Machine-learning estimates, not calculations

## Fm-3m CaO(100) grown on Cmc2_1 Bi2GeO5(100)
ML-r2SCAN+rVV10 results
W_sep: 1.16 J m⁻²

## Fm-3m Co(111) grown on Im-3m Ir3Ge7(110)
ML-r2SCAN+rVV10 results
W_sep: 3.27 J m⁻²

## Fm-3m DyH2(110) on Fm-3m Ni(110)
ML-r2SCAN+rVV10 results
W_sep: 2.69 J m⁻²

## Fm-3m PbSe(100) grown on C2/m SrBi2O4(100)
ML-r2SCAN+rVV10 results
W_sep: 0.32 J m⁻²

## Fm-3m TiN(100) on R-3m Bi2Se3(0001)
ML-r2SCAN+rVV10 results
remark: this method failed a lab check: work of separation
W_sep: 0.65 J m⁻²

## I-4 Ni3P(110) grown on P4mm PbTiO3(100)
ML-r2SCAN+rVV10 results
remark: this method failed a lab check: work of separation
W_sep: 1.23 J m⁻²

## Fm-3m ThN(100) on I4/mcm Ba3TiS5(001)
ML-r2SCAN+rVV10 results
remark: this method failed a lab check: work of separation
W_sep: 0.92 J m⁻²

## W(110)/TiAl-terminated Ti3AlN(111)
ML-r2SCAN+rVV10 results
remark: this method has passed no lab check, and failed one on pairs that react
W_sep: 5.55 J m⁻²

## R-3m CsICl2(12-32) on I-42d AgGaSe2(110)
ML-r2SCAN+rVV10 results
W_sep: 0.25 J m⁻²

## Pm-3n V3Sn(100) grown on Fm-3m TmN(100)
ML-r2SCAN+rVV10 results
remark: this method failed a lab check: work of separation
W_sep: 2.9 J m⁻²

## Im-3m Mo(100) grown on P-3m1 MgI2(0001)
ML-r2SCAN+rVV10 results
remark: this method failed a lab check: work of separation
W_sep: 0.51 J m⁻²

## I-42d MgGeP2(110) grown on Fm-3m Na2O(110)
ML-r2SCAN+rVV10 results
W_sep: 1.6 J m⁻²